Approximate values from a learned model for real and hypothetical materials.

formula	functional	remark	work of separation [J m-2]
interface between K (110) and MgF2 (100)	ML-r2SCAN+rVV10	this method failed a lab check	0.23
interface between Sn (100) and TiO2-terminated BaTiO3 (001)	ML-r2SCAN+rVV10	this method failed a lab check	0.74
Mg(0001) on CaWO4(112) (scheelite structure)	ML-r2SCAN+rVV10	this method failed a lab check	0.67
Ni(111) on Si-ended Ti3SiC2(0001) (312 MAX structure)	ML-r2SCAN+rVV10	this method failed a lab check	4.45
Al3Sc(111) on Ta3N5(011) (pseudobrookite structure)	ML-r2SCAN+rVV10	this method failed a lab check	1.61
interface between Co (0001) and B-terminated TiB2 (0001)	ML-r2SCAN+rVV10	this method failed a lab check	5.01
Pb(111) on MoO3(100) (molybdite structure)	ML-r2SCAN+rVV10	this method failed a lab check	0.58
interface between Pt (001) and ZnWO4 (010)	ML-r2SCAN+rVV10	this method failed a lab check	0.91